* GaCuSrTeO$_6$ (001) surface (space group #2): ML-r2SCAN+U surface energy σ 0.58 J/m²
* Cd$_2$PbRb$_2$Te$_4$ (31$\bar{1}$) surface (space group #12): ML-r2SCAN+rVV10 surface energy σ 0.32 J/m²
* Mo$_2$Pb$_3$O$_9$ (10$\bar{1}$7) surface (space group #166): ML-r²SCAN surface energy σ 0.31 J/m²
* GaAu$_2$BS$_4$ (1$\bar{1}$1) surface (space group #2): ML-r2SCAN+rVV10 surface energy σ 0.31 J/m²
* MoNbZrS$_5$ (021) surface (space group #63): ML-r2SCAN+rVV10 surface energy σ 0.68 J/m²
* Sn$_7$In$_6$ (01$\bar{1}$2) surface (space group #166): ML-PBEsol surface energy σ 0.44 J/m²
* MnInAsTe (space group I212121), (110) surface: ML-r2SCAN+rVV10 surface energy σ 0.60 J/m²
* SrAu2Al (space group Pmmn), (012) surface: ML-r²SCAN surface energy σ 0.82 J/m²
* Zr6PdC4 (space group Cmcm), (150) surface: ML-r²SCAN surface energy σ 2.05 J/m²
* FrKTa₂Co₂O₄F₈ (space group R3), (0001) face: ML-r2SCAN+U surface energy σ 0.27 J/m²
* Fe$_3$Rh$_2$Mg$_3$ (11$\bar{2}$3) surface (space group #160): ML-r²SCAN surface energy σ 1.52 J/m²
* NH4CsF2 (space group Pnma), (210) surface: ML-r²SCAN surface energy σ 0.20 J/m²
* Zn$_3$RhSc$_2$ (11$\bar{2}$2) surface (space group #194): ML-r²SCAN surface energy σ 1.50 J/m²
* Pb$_4$CaSe$_5$ (112) surface (space group #129): ML-r2SCAN+rVV10 surface energy σ 0.45 J/m²
* La4Sb2N2S (space group C2/m), (10-1) surface: ML-r2SCAN+rVV10 surface energy σ 0.66 J/m²
* HgZn$_2$Be$_2$S$_5$ (001) surface (space group #132): ML-r2SCAN+rVV10 surface energy σ 0.67 J/m²